# Machine-learning estimates for known or invented materials (not simulated directly)

ML-r²SCAN+SOC run on Si18H10F2N2O [P-1] finished: valence-band spin-splitting energy = 0.0 meV
ML-r²SCAN+rVV10 run on CuMg₂GaSe₄ [#121], at T = 300 K finished: % of heat-carrying phonon scattering from 4ph processes = 17
ML-r2SCAN run on SrAgRhI6 [P312] finished: estimated band gap volume deformation potential = 0.7 eV
ML-r2SCAN run on MgPtBe₄ [#216], at T = 300 K finished: phonon thermal diffusivity Dph = 4 mm²/s
ML-r2SCAN run on KCdAsO₄ [#148] finished: net magnetic moment μ = 0.00 μB/atom
ML-r²SCAN+rVV10 run on rhombohedral RbErS₂ (0001)/matlockite-type NdOCl (001) stack finished: interfacial dipole energy = -0.7 eV
ML-r²SCAN+U run on VCr6Co2Ag3O12 [P-6m2] finished: electron DOS effective mass = 2.3 mₑ
ML-r2SCAN run on Ba₃GeO [#62] finished: conduction-band polaron binding energy = 17 meV
ML-r²SCAN+rVV10 with HSE06 band edges run on tetragonal Tb₂O₂Te (101)/cubic CsPbF₃ (100) interface (remark: 4f levels left out) finished: conduction band step from CsPbF₃ to Tb₂O₂Te = 0.3 eV
ML-r²SCAN+rVV10 shifted to the HSE06 gap run on NaRbTiSe₃ [#12] finished: lowest photon energy with direct absorption coefficient α_dir ≥ 1 μm⁻¹ = 2.2 eV
ML-r²SCAN+rVV10 run on W3Te2Se4 [P-6m2] finished: ab-plane effective electron mass = 0.4 mₑ
ML-r²SCAN+rVV10 run on Y₅SiI₄ [#87] finished: reflectance at 550 nm = 27 %
ML-r²SCAN+rVV10 and r²SCAN run on Cs2Se [Pnma] finished: electron-polaron mass m_pol = 0.5 mₑ
ML-r2SCAN run on Be₂GeSiAs₄ [#82] finished: binding energy of the hole polaron = 4 meV
ML-r²SCAN+rVV10 run on Sn₃Sb₂Te₆ [#166] finished: estimated lowest direct energy gap with spin–orbit effects = 0.1 eV
ML-r2SCAN run on La2Pt3Ga4Al [P-4m2] finished: σ_abs/V for a small spherical nanoparticle in water at λ = 400–700 nm = 21 μm²/μm³